Machine-learning estimates, not calculations

Calculations on tetragonal YSi2(103) grown on Ir2P(100) with ML-predicted r²SCAN+rVV10 yield a separation work of 5.63 J m⁻².